{"formula": "Sr6Br7Cl5", "sg": "Ima2", "case": "carriers: holes", "xc": "ML-HSE06 with spin-orbit coupling where it matters, averaged at 300 K", "mean hole mass in HSE06 [mₑ]": 3.3}
{"formula": "Ti3Pd5 on Si(110), with segregated Ba", "xc": "ML-r2SCAN with HSE06 band edges", "remark": "this method failed a lab check", "electron barrier [eV]": 0.45}